| crystal | symmetry | case | method | result |
|---|---|---|---|---|
| monoclinic TiGaSbO<sub>6</sub> | C2/m, No. 12 | temperature: 300 | ML-DFT (r2SCAN) | isotopically pure average lattice thermal conductivity at room temperature (r2SCAN, BTE) 11 W m-1 K-1 |
| monoclinic Ga<sub>2</sub>Ca<sub>4</sub>Si<sub>2</sub>O<sub>11</sub> | C2, No. 5 | - | ML-DFT (r2SCAN) | isotopically pure average lattice thermal conductivity at room temperature (r2SCAN, BTE) 2.1 W m-1 K-1 |
| rhombohedral MnZnSeS | R3m, No. 160 | temperature: 300 | ML-r²SCAN+rVV10 | isotopically pure average lattice thermal conductivity at room temperature (r2SCAN, BTE) 15 W m-1 K-1 |
| hexagonal NaGeP | P6<sub>3</sub>mc, No. 186 | 300 K | ML-r²SCAN+rVV10 | κ<sub>lat</sub> without phonon-isotope scattering 6 W m-1 K-1 |
| TlAsS2 | P21/c | at 300 K | ML-DFT (r2SCAN) | κ<sub>lat</sub> without phonon-isotope scattering 0.5 W m-1 K-1 |
| rhombohedral Bi<sub>2</sub>S<sub>3</sub> | R3m, No. 160 | 300 K | ML-r²SCAN+rVV10 | κ<sub>lat</sub> without phonon-isotope scattering 2.2 W m-1 K-1 |
| triclinic BiIn<sub>3</sub>YNdO<sub>9</sub> | P-1, No. 2 | temperature: 300 | ML-DFT (r2SCAN) | isotopically pure average lattice thermal conductivity at room temperature (r2SCAN, BTE) 2.7 W m-1 K-1 |
| monoclinic Cr<sub>2</sub>VTa<sub>2</sub>K<sub>2</sub>O<sub>11</sub> | Cc, No. 9 | 300 K | ML-DFT (r2SCAN) | κ<sub>lat</sub> without phonon-isotope scattering 4 W m-1 K-1 |